Al<sub>9</sub>HoPt<sub>6</sub>Y<sub>2</sub> (space group No. 123) by ML-r²SCAN => width of the hyperbolic region 0.000 eV
BaBi<sub>2</sub>Cu<sub>11</sub>PbTe<sub>3</sub> (space group No. 148) by ML-r²SCAN => width of the hyperbolic region 0.000 eV
Al<sub>2</sub>RhV (space group No. 123) by ML-r²SCAN => width of the hyperbolic region 0.000 eV
BiN<sub>2</sub>Te<sub>6</sub>Ti<sub>6</sub> (space group No. 59) by ML-r2SCAN+rVV10 => width of the hyperbolic region 0.013 eV
BaGePt<sub>3</sub>Si (space group No. 63) by ML-r²SCAN => width of the hyperbolic region 0.000 eV
La3Hf3Ge2 (space group Cm) by ML-r²SCAN => width of the hyperbolic region 0.000 eV
CaPtGa5 (space group P4/mmm) by ML-r²SCAN => width of the hyperbolic region 0.000 eV
Au<sub>6</sub>Hf<sub>2</sub>Ru (space group No. 12) by ML-r²SCAN => width of the hyperbolic region 0.000 eV
Cr<sub>3</sub>Se<sub>4</sub> (space group No. 164) by ML-r2SCAN+rVV10 => width of the hyperbolic region 0.000 eV
C<sub>48</sub>Cr<sub>47</sub>Sn (space group No. 189) by ML-r²SCAN => width of the hyperbolic region 0.000 eV
Au<sub>5</sub>Co<sub>2</sub>La<sub>5</sub> (space group No. 12) by ML-r²SCAN => width of the hyperbolic region 0.000 eV
Al<sub>2</sub>Au<sub>6</sub>Zn (space group No. 12) by ML-r²SCAN => width of the hyperbolic region 0.000 eV
B<sub>6</sub>Co<sub>6</sub>LuN<sub>3</sub>Tb<sub>2</sub> (space group No. 146) by ML-r²SCAN => width of the hyperbolic region 0.000 eV
BaMg<sub>2</sub>SiZn (space group No. 107) by ML-r²SCAN => width of the hyperbolic region 0.000 eV
Rh<sub>5</sub>Sb<sub>6</sub>Zn (space group No. 71) by ML-r²SCAN => width of the hyperbolic region 0.000 eV
Ga<sub>4</sub>PtRhScZr (space group No. 8) by ML-r²SCAN => width of the hyperbolic region 0.000 eV
Au<sub>2</sub>InPd<sub>2</sub> (space group No. 12) by ML-r²SCAN => width of the hyperbolic region 0.000 eV
Ba2Pd6InAs (space group C2/m) by ML-r²SCAN => width of the hyperbolic region 0.000 eV
YZrPt2Ga4 (space group Amm2) by ML-r²SCAN => width of the hyperbolic region 0.000 eV
BaScAlPd6AuN2 (space group R3m) by ML-r²SCAN => width of the hyperbolic region 0.000 eV
Au<sub>2</sub>Fe<sub>3</sub>Zr (space group No. 123) by ML-r²SCAN => width of the hyperbolic region 0.000 eV
NaHg2Br (space group Cmcm) by ML-r2SCAN+rVV10 => width of the hyperbolic region 0.649 eV
V7Nb2 (space group P-3m1) by ML-r²SCAN => width of the hyperbolic region 0.000 eV
Ta5VPt2 (space group P-4m2) by ML-r²SCAN => width of the hyperbolic region 0.000 eV